# Estimates from a network trained on simulations for materials that may not exist

When KCoVCl6 in C2 is calculated with ML-r2SCAN+U+rVV10, the CBM effective mass is 13.9 m₀. We ran ML-DFT (r2SCAN) on CuFSSr in P4/nmm and found that its low-frequency dielectric constant is 12.4. When Ba3IO6Sc in R-3c is calculated with ML-DFT (r2SCAN), the high-frequency dielectric constant ε∞ is 4.14. When C replacing As (C_As) in boron subarsenide (AsB6) is calculated with ML-DD-RSH-CAM (remark: further charges may be stable), the trap level Et − Ev (0/−1) is 0.48 eV. When amorphous Au45B47Sc8 is calculated with ML-DFT (r2SCAN) (remark: a learned potential made the glass; the modulus is about 15% above a fully relaxed glass's), the Young's modulus E is 96 GPa. When Al2B2O7Sr in Immm is calculated with ML-DFT (r2SCAN), the optical dielectric constant calculated with r2SCAN is 2.43. We ran ML-r2SCAN+rVV10 on 2L-CrTe3 (remark: this method failed a lab check) and found that its ideal work of separation is 0.417 J m⁻². When amorphous titanium aluminum silicon oxide (Al/(Ti+Al+Si) = 0.4, Si/(Ti+Al+Si) = 0.04) is calculated with ML-hybrid DFT (HSE06) (remark: a learned potential made the glass), the estimated energy gap including band tails is 4.09 eV.